Values estimated by a neural network for known or invented materials (not simulated directly):

[ML-DFT (r2SCAN)] Ga2BeTe2 (I41/amd, #141): phonon free energy at 600 K = -165 meV per atom
[ML-DFT (r2SCAN)] Rb4Sb2Se6 (C2/m, #12): phonon free energy at 600 K = -253 meV per atom
[ML-r²SCAN+U] MnNiO3 (R-3, #148): phonon free energy at 600 K = -11 meV per atom
[ML-r²SCAN+rVV10] BaP2F12 (C2, #5): phonon free energy at 600 K = -59 meV per atom
[ML-DFT (r2SCAN)] Sr2AlIrO6 (R-3m): phonon free energy at 600 K = -58 meV per atom
[ML-DFT (r2SCAN)] LuTlS3 (Cc, #9): phonon free energy at 600 K = -191 meV per atom
[ML-r²SCAN+rVV10] MgCd4Se5 (I-4, #82): phonon free energy at 600 K = -204 meV per atom
[ML-r²SCAN+U] PdMn2O6 (C2/m, #12): phonon free energy at 600 K = -3 meV per atom
[ML-r²SCAN+U] Sn2Be4Mn3O11 (R3, #146): phonon free energy at 600 K = -8 meV per atom
[ML-DFT (r2SCAN)] Al2SrSi2 (I4/mmm, #139): phonon free energy at 600 K = -114 meV per atom
[ML-DFT (r2SCAN)] Sr3Li3P11Os2O37 (P-1, #2): phonon free energy at 600 K = -4 meV per atom
[ML-DFT (r2SCAN)] VNiO3Br (P-1, #2): phonon free energy at 600 K = -67 meV per atom
[ML-DFT (r2SCAN)] kesterite-type ZnCu2GeTe4: phonon free energy at 600 K = -201 meV per atom
[ML-DFT (r2SCAN)] CeO2 (cerium(IV) oxide) (Pca21, #29): phonon free energy at 600 K = -73 meV per atom
[ML-r²SCAN+rVV10] KPdPSe4 (I4/mcm): phonon free energy at 600 K = -185 meV per atom
[ML-r²SCAN+U+rVV10] Ac2MgF8 (P-1, #2): phonon free energy at 600 K = -104 meV per atom